# Properties predicted by machine learning for real and hypothetical materials (not calculations)

- PdPt6Zn [P4/mmm]: ML-PBEsol + SOC intrinsic resistivity at 300 K 19.7 uOhm cm
- Sm2Pt3Si5 [Ibam]: ML-r2SCAN meta-GGA intrinsic resistivity at 300 K 35.4 uOhm cm
- TaFe5C [P4/mmm]: ML-r2SCAN meta-GGA intrinsic resistivity at 300 K 34.3 uOhm cm
- Fe5SiB2 [I4/mcm]: ML-DFT (PBEsol) intrinsic resistivity at 300 K 44.5 uOhm cm
- Ba3CuAl3Zn2 [P-62m]: ML-DFT (PBEsol) intrinsic resistivity at 300 K 79 uOhm cm
- In5AsS4 [R-3m]: ML-r2SCAN meta-GGA intrinsic resistivity at 300 K 36.6 uOhm cm
- Zr2In [I4/mmm]: ML-r2SCAN meta-GGA intrinsic resistivity at 300 K 33.7 uOhm cm
- Y2Pd6B [Fm-3m]: ML-DFT (PBEsol) intrinsic resistivity at 300 K 25.1 uOhm cm